{"formula": "cubic Ge", "sg": "Fd-3m", "case": "substitutional Al atom", "xc": "ML-r2SCAN", "remark": "further charges may be stable", "transition level above valence band (0/-1) [eV]": 0.0}